Task: estimate the ML-r2SCAN meta-GGA result for PtSi64 [P-43m, #215].
Answer: rigidity modulus 62 GPa

Q: What does ML-r2SCAN+rVV10 give for V3As4 [I-4m2, #119]?
A: The rigidity modulus is 72 GPa.